{"formula": "Sn₂VNb₈O₂₅", "sg": "P1̄, No. 2", "case": "at 300 kelvin", "xc": "ML-r2SCAN+U", "frequency below which phonons contribute 50% of κ_L [cm^-1]": 61.7}